Surrogate-model predictions

Pna21 BiInO3(100) on F-43m CdS(110)
functional: surrogate r2SCAN+rVV10
ideal work of separation: 1.01 J/m2

trigonal PtSe$_2$(0001) covered by cubic ZrRu(100)
functional: surrogate r2SCAN+rVV10
ideal work of separation: 2.67 J/m2